# Output of a DFT surrogate for real and hypothetical materials

We ran ML-r2SCAN on CuSO₄ (C2/c) (at 300 kelvin) and found that its percent of heat-carrying phonon scattering due to four-phonon processes is 24.9. We ran ML-r²SCAN+rVV10 on MgHgCo₂TeSe₃ (Cm) (at 300 kelvin) and found that its percent of heat-carrying phonon scattering due to four-phonon processes is 24.8. When MgSr₂S₃ (P3̄m1) (at 300 kelvin) is calculated with ML-r2SCAN, the percent of heat-carrying phonon scattering due to four-phonon processes is 11.1. When Fe₅InO₈ (F4̄3m) (at 300 kelvin) is calculated with ML-r²SCAN+U, the percent of heat-carrying phonon scattering due to four-phonon processes is 5.02. When Zr2TeSeO8 (Cc) (at 300 K) is calculated with ML-r²SCAN+U, the percent of heat-carrying phonon scattering due to four-phonon processes is 17.5. When Ga₃AsS₃ (Cm) (at 300 kelvin) is calculated with ML-r²SCAN+rVV10, the percent of heat-carrying phonon scattering due to four-phonon processes is 14.3. When Ga2Ti2O7 (C2/m) (at 300 K) is calculated with ML-r2SCAN, the percent of heat-carrying phonon scattering due to four-phonon processes is 15.2. When TaSr₆S₈ (Fm3̄m) (at 300 kelvin) is calculated with ML-r2SCAN, the percent of heat-carrying phonon scattering due to four-phonon processes is 5.8. When DyBSe₃ (P1̄) (at 300 kelvin) is calculated with ML-r2SCAN, the percent of heat-carrying phonon scattering due to four-phonon processes is 11.1. When BaBi2Al2O7 (C2) (at 300 K) is calculated with ML-r2SCAN, the percent of heat-carrying phonon scattering due to four-phonon processes is 16.9. We ran ML-r2SCAN on AgZnF4 (P21/c) (at 300 K) and found that its percent of heat-carrying phonon scattering due to four-phonon processes is 13.4. When CaHBr (P4/nmm) (at 300 K) is calculated with ML-r2SCAN, the percent of heat-carrying phonon scattering due to four-phonon processes is 11.8.